These calculated values have been blurred a little, so none is exact.

Approximate r²SCAN+rVV10 with HSE06 band edges predicts the ΔE_v (film relative to the substrate) for a MgF2(101)/Sr2Ge(100) stack to be -8.1 eV.
The table lists the approximate DFT (r2SCAN) 3D migration barrier for the In–vacancy pair moving on the Rh sublattice in Rh as 1.96 eV.
For the interface of Al0.25Ga0.75As grown on (001) GaAs, we find the approximate DFT (r2SCAN) ΔE_c (Al0.25Ga0.75As relative to GaAs) to be 0.2 eV.
For the impurity-vacancy binding energy (positive for attraction) of the Ni–vacancy pair moving on the Mo sublattice in Mo, approximate DFT (r2SCAN) yields about 0.21 eV.
Method: approximate hybrid DFT (HSE06); property: pair binding energy (> 0 is attractive) for Fermi energy at the valence band edge; structure: Ca on Ga's site next to Mg on Ga's site in wurtzite GaN (P63mc) (remark: the host may rearrange around Ca_Ga–Mg_Ga(+1)); value: about 1.2 eV.
The approximate DFT (r2SCAN) value of the lowest energy found relative to the nearest-neighbour configuration for defects 4.47 Å apart in charge state 0 for a pair made of a Be dopant on a Ga site and a Sn dopant on a Ga site in β-Ga2O3 is about -0.01 eV.
Based on approximate HSE06 + SOC, the E_seg (bulk → site) for Sb substituting for Ge in the amorphous Ti0.50(Si,Ge)0.50 contact film on Si0.5Ge0.5 (site 5 with 2 Ti, 2 Ge and 2 Si neighbors, wide sample 9) is estimated at -1.2 eV.
For TiSi2(010) [Fddd] covered by YPt3(111), we find the approximate r²SCAN+rVV10 W_sep to be about 3.8 J/m2.
The entry for K dissolved in Co at 400 K records the approximate DFT (r2SCAN) segregation energy at the most favorable site as about -2.85 eV.
Approximate r²SCAN (VASP, relaxed, spin orbit: False) predicts the E_seg (bulk → site) for the indium dopant replacing silicon at site 4 of atomic plane 4 (coordinated by 4 Si) at the interface between silicon and amorphous Ti0.50Si0.50, sample 1 to be -0.55 eV.
Next is the Mg–vacancy pair moving on the Zn sublattice in TeZn (2- charge state), where approximate DFT (r2SCAN) puts the 3D migration barrier at 1.24 eV.
Q: What is the approximate HSE06 + SOC ΔE_c (second layer relative to the first layer) for the Ge/Al0.8125Ga0.1875As0.875P0.125 interface (substrate: Ge(110)) (remark: this method failed a lab check: barrier for electrons)? A: about 0.17 eV.
Evaluating the partitioning energy (bulk Si0.5Ge0.5 minus bulk Si) for As_Ge or As_Si at the Si0.5Ge0.5/Si(110) interface (1.19×10¹⁴ atoms/cm²) (remark: the alloy is an ordered stand-in) with approximate DFT (r2SCAN) gives 0.1 eV.
